Estimates for ideal, clean interfaces

When P63/mcm Hf5Al3N(10-11) on Ibam Ti6Ge5(011) is calculated with estimated r2SCAN+rVV10, the W_sep is 3.82 J m-2.
We ran estimated r2SCAN+rVV10 on a Mn5Si3-type Y5Si3(10-10)/orthorhombic Pt2Ge3(100) junction and found that its W_sep is 3.44 J m-2.
We ran estimated r2SCAN+rVV10 on a NaCl-type ThGe(100)/orthorhombic BaCeO3(001) junction (remark: this method failed a lab check: work of separation) and found that its W_sep is 1.49 J m-2.
We ran estimated r2SCAN+rVV10 on P-3m1 Co2AlSi2(01-11) on Fd-3m ScNi2(110) and found that its W_sep is 3.76 J m-2.
When I4/mmm HfH2(101) on Cmc21 MoP2(010) is calculated with estimated r2SCAN+rVV10, the W_sep is 2.16 J m-2.
When a cubic SrF2(110)/tetragonal AlGaAs2(001) [zincblende (100)] junction is calculated with estimated r2SCAN+rVV10, the W_sep is 0.4 J m-2.
When F-43m BP(100) on Fm-3m CdO(100) is calculated with estimated r2SCAN+rVV10, the W_sep is 2.35 J m-2.
When a pyrochlore Bi2Ir2O7(100)/TiSi2(010) (Cmcm) junction is calculated with estimated r2SCAN+rVV10, the W_sep is 3.06 J m-2.
When a L12 CuAu3(110)/hexagonal Sm(0001) junction is calculated with estimated r2SCAN+rVV10, the W_sep is 3.34 J m-2.
We ran estimated r2SCAN+rVV10 on an orthorhombic CoAsS(010)/tetragonal SrTiN2(001) junction and found that its W_sep is 0.87 J m-2.
When R-3m Y2C(10-14) on R-3m HgIn(01-12) is calculated with estimated r2SCAN+rVV10, the W_sep is 1.85 J m-2.
When a cubic BaMoO3(100)/rhombohedral CuInO2(01-12) junction is calculated with estimated r2SCAN+rVV10 (remark: this method failed a lab check: work of separation), the W_sep is 1.29 J m-2.